Within ML-DFT (r2SCAN), the (011) Ge1 Se7 Sr2 Y2 surface in Pnma is found to have an E_vac − E_VBM of 5.29 eV.

Ag4 Sr1 Y1 Zr10 in R-3 was studied in ML-DFT (r2SCAN), where its bulk modulus equals 80 GPa.

Within ML-r2SCAN+rVV10, 31.6Al2O3–46.1SnO2–22.4ZnO glass (mol%) (remark: a learned potential made the glass) is found to have a tensile modulus of 139 GPa.

Within ML-r2SCAN+U, the Pt–Ni exchange defect in Ni1 O3 Pt1 in Pnma (charge: 0) is found to have a close anti-site pair energy of 1.67 eV.

Within ML-hybrid DFT (HSE06), the (101) As1 In1 Te1 Zn1 surface in I212121 (from the bulk band edges) is found to have an E_vac − E_VBM of 5.37 eV.

amorphous As22Ge11Si9S58 was studied in ML-r2SCAN+D3 (remark: a learned potential made the glass), where its form. energy equals -0.27 eV atom⁻¹.

H6 Mg2 Os1 in Fm-3m was studied in ML-hybrid DFT (HSE06), where its electronic part of the relative permittivity (εel) equals 4.53.

A neutral Sb vacancy in AlGe2Sb in P-3m1 (Sb-rich) was studied in ML-hybrid DFT (HSE06), where its E_f equals 2.70 eV.

Within ML-r2SCAN with hybrid band edges, amorphous Al0.8Er0.2O1.5 on GaN (remark: a learned potential made the glass; this method failed a lab check; 4f levels left out) is found to have an electron barrier from the semiconductor into the insulator of 2.32 eV.

Na5 Nb5 O18 W1 in P3 was studied in ML-r2SCANh, where its low-frequency dielectric constant equals 36.2.

amorphous Ge66B25H9 at 2.261 g/cm³ was studied in ML-r2SCAN+rVV10 (remark: a learned potential made the glass), where its tensile modulus equals 111 GPa.

Within an ML model of the study of adsorption in HSE06 (starting from r2SCAN's structures), the (211) Co1 N4 P1 Zn2 surface in I-42m is found to have an E_ads of CO (HSE06) of -1.29 eV.

Silicon dissolved at low concentration in face-centered cubic Pt was studied in ML-DFT (r2SCAN), where its ΔH_sol (elemental solute reference) equals -1.40 eV.

Within ML-hybrid DFT (HSE06), the (110) Al1 Lu1 O6 Te1 surface in P42nm (from the bulk band edges) is found to have an E_vac − E_VBM of 8.76 eV.

Cu1 Pd5 Ti4 in P4/mmm was studied in ML-DFT (r2SCAN), where its estimated band gap equals 0.00 eV.

Within ML-DFT (PBEsol), MnWGe2 in Fm-3m is found to have a ΔHf of 0.19 eV atom⁻¹.

Within ML-r2SCAN+U, the (001) Ca1 Cr1 F7 Ni1 surface in P21/c is found to have an E_vac − E_VBM of 7.03 eV.

NaBaBO3 in C2/m was studied in ML-DFT (r2SCAN), where its mh equals 3.9 m_e.

Within ML-r2SCAN+rVV10 with HSE06 band edges, the TeO2(101) (paratellurite type)–Ni(001) interface is found to have an electron injection barrier of 1.82 eV.

the LiYF4(101) (scheelite type)–Sn(100) interface was studied in ML-r2SCAN+rVV10 with HSE06 band edges, where its electron injection barrier equals 4.06 eV.

Cd3 Ge2 Rh1 Sc3 in P-62m was studied in ML-DFT (r2SCAN), where its bulk modulus equals 96 GPa.

Within ML-DFT (r2SCAN), Li2 N7 Y6 in Pmmm is found to have a shear modulus μ of 98 GPa.

Within ML-DFT (r2SCAN), the (012) surface of CaGa2SiO3N2 in P212121 (from the bulk band edges) is found to have an E_vac − E_VBM of 6.29 eV.

Within ML-r2SCAN+rVV10, R-3m Ti5Al2C3(0001) on Fd-3m Mg2GeO4(111) (remark: this method failed a lab check) is found to have a separation work of 4.46 J m-2.